Estimates for ideal, clean interfaces

We ran ML-estimated r2SCAN+rVV10 on I-42m Cu2CdSnS4(001) on I41/a SrMoO4(001) and found that its interfacial work of separation is 0.5 J m⁻².

When Ti₃B₄(001) grown on ZnSe₂(100) is calculated with ML-estimated r2SCAN+rVV10 (remark: this method failed a lab check: work of separation), the interfacial work of separation is 3.1 J m⁻².

When Co₂FeSi(110) grown on KZnF₃(100) is calculated with ML-estimated r2SCAN+rVV10 (remark: this method failed a lab check: work of separation), the interfacial work of separation is 1.2 J m⁻².

When I4/mcm Ta5Si3(101) on P-4m2 CdZnTe2(100) [zincblende (110)] is calculated with ML-estimated r2SCAN+rVV10 (remark: this method failed a lab check: work of separation), the interfacial work of separation is 1.7 J m⁻².

We ran ML-estimated r2SCAN+rVV10 on Mo₃B₂(100) grown on LiCoO₂(101̄4) (remark: this method failed a lab check: work of separation) and found that its interfacial work of separation is 2.7 J m⁻².

When TlBr(110) grown on cubic La₂O₃(110) is calculated with ML-estimated r2SCAN+rVV10, the interfacial work of separation is 0.8 J m⁻².

When Nb(110) on CaTiO3(001) (orthorhombic perovskite structure) is calculated with ML-estimated r2SCAN+rVV10 (remark: this method failed a lab check: a work of adhesion's change between two substrates), the interfacial work of separation is 2.1 J m⁻².

We ran ML-estimated r2SCAN+rVV10 on Im-3m Na(110) on Pnma Cr3C2(001) and found that its interfacial work of separation is 1.2 J m⁻².

We ran ML-estimated r2SCAN+rVV10 on ZnCr₂O₄(110) grown on LaRhO₃(001) and found that its interfacial work of separation is 2.9 J m⁻².

When RbLuS₂(101̄1) grown on Cs₂O(101̄4) is calculated with ML-estimated r2SCAN+rVV10, the interfacial work of separation is 0.4 J m⁻².

When Pnma PdGe(111) on Pm-3m MgAg(110) is calculated with ML-estimated r2SCAN+rVV10, the interfacial work of separation is 2.2 J m⁻².

When LaMg₃(100) grown on Ca₄Bi₂O(001) is calculated with ML-estimated r2SCAN+rVV10 (remark: this method failed a lab check: work of separation), the interfacial work of separation is 0.8 J m⁻².